Estimated by a model fitted to DFT

ML-predicted r2SCAN+rVV10 gives a film of V(110) [Im-3m] on SrMg(111) [Pm-3m] a separation work of 2.3 J/m². ML-predicted r2SCAN+rVV10 predicts that Sc(0001) on a ReB2(11−20) substrate (remark: this method has passed no lab check, and failed one on pairs that react) has an ideal work of separation (W_sep) of 4.7 J/m². ML-predicted r2SCAN+rVV10 predicts that R-3m PtCoO2(0001) on I-4 Ti3Ge(101) has a separation work of 6.6 J/m². ML-predicted r2SCAN+rVV10 gives a film of Bi2O2Te(103) [I4/mmm] on LaLuO3(100) [Pnma] a separation work of 1.1 J/m². ML-predicted r2SCAN+rVV10 gives a film of FeP2(101) [Pnnm] on K2PtS2(011) [Immm] a separation work of 0.5 J/m². ML-predicted r2SCAN+rVV10 predicts that a film of Cu2GeTe3(010) [Imm2] on Ti3Se4(10-10) [P63/m] has a separation work of 0.9 J/m². ML-predicted r2SCAN+rVV10 predicts that a film of AlInP2(100) [P-4m2] [zincblende (110)] on Ca3SiO(001) [Pnma] has a separation work of 1.3 J/m². ML-predicted r2SCAN+rVV10 predicts that Pb(001) on a MgTiO3(0001) substrate (remark: this method failed a lab check: a work of adhesion's change between two substrates) has an ideal work of separation (W_sep) of 0.5 J/m². ML-predicted r2SCAN+rVV10 gives a film of Pt3Ge(112) [I4/mcm] on CaZrO3(001) [Pnma] (remark: this method failed a lab check: work of separation) a separation work of 1.4 J/m². ML-predicted r2SCAN+rVV10 gives Pnma Sr2Si(010) on P3121 GaPO4(0001) a separation work of 2.8 J/m². ML-predicted r2SCAN+rVV10 predicts that I4/mmm SrGa4(101) on I-42d MgGeAs2(100) (remark: this method failed a lab check: work of separation) has a separation work of 1.4 J/m². ML-predicted r2SCAN+rVV10 gives a film of Co2MnGe(110) [Fm-3m] on Sr2Nb2O7(010) [Cmc21] (remark: this method failed a lab check: work of separation) a separation work of 1.3 J/m².